| Crystal | Space group | Case | Method | Conduction band minimum below the vacuum level [eV] |
|---|---|---|---|---|
| SrCoMoO6(100) slab | #5 | from the bulk band edges | ML-r2SCAN+U | 4.72 |